Surrogate-model predictions

Within ML-HSE06, S on O's site next to Sn on Zn's site in wurtzite ZnO is found to have a binding energy when E_F lies at mid-gap of -0.03 eV.

Within estimated HSE, vanadium incorporated on the Si sublattice complexed with Mn incorporated on the Si sublattice in 4H-SiC (P6_3mc) (remark: shallow levels aren't counted) is found to have a (+2/+1) defect level above the top of the valence band of 0.3 eV.

Within surrogate r2SCAN, Fe_int with charge +1 in Ga2O3 (C2/m) (β-phase) is found to have an energy barrier for diffusion (excluding formation) of 0.19 eV.

Within ML-HSE06, a C_i interstitial beside Y at a La site in hexagonal La2O3 (P-3m1) (remark: shallow levels aren't counted) is found to have a transition level below conduction band (+2/0) of 2.27 eV.

Within ML-predicted HSE06, potassium on the titanium site next to a vacant oxygen site in rutile TiO2 (P42/mnm) is found to have a binding energy (positive if they attract) (K_Ti(-3) + v_O(+2) → K_Ti–v_O(-1)) of 1.04 eV.

Within estimated HSE06, a Zn_Zr substitution next to a Hf atom at an interstitial site in Hf0.5Zr0.5O2 in hafnia's polar orthorhombic form, with Hf and Zr in alternate (001) planes is found to have a binding energy (attraction positive) for Zn_Zr(-2) + Hf_i(+2) → Zn_Zr–Hf_i(0) of 2 eV.

The nearest-neighbour pair of S on the O sublattice and the Hf-on-Si substitution in alpha-quartz SiO2 (P3221) was studied in ML-HSE06 (remark: shallow levels aren't counted), where its E_C − ε(+2/+1) equals 6.55 eV.

C on Al's site next to Lu on Al's site in θ-Al2O3 was studied in surrogate HSE06, where its binding energy (positive if they attract) (C_Al(0) + Lu_Al(0) → C_Al–Lu_Al(0)) equals 0.56 eV.

The 1NN complex of Zr at a site normally held by Si with an interstitial Li atom in β-Si3N4 was studied in ML-HSE06, where its binding energy associated with Zr_Si(-2) + Li_i(-1) → Zr_Si–Li_i(-3) equals 0.29 eV.

Within ML-HSE06, the nearest-neighbour configuration of Mn substituting for Hf and the H_i defect in monoclinic HfO2 (remark: shallow levels aren't counted) is found to have a 0/-1 ionization level above the VBM of 2.49 eV.

Within surrogate HSE06, Mn on In's site next to interstitial C in bixbyite In2O3 (remark: shallow levels aren't counted) is found to have a distance of the +1/0 level below the conduction band of 0.25 eV.

Ca migration by the vacancy mechanism in GaP (F-43m) (zinc-blende, on Ga's site, paired with a vacancy of Ga, charge -4) was studied in ML-predicted r2SCAN, where its rate-limiting migration barrier equals 2.23 eV.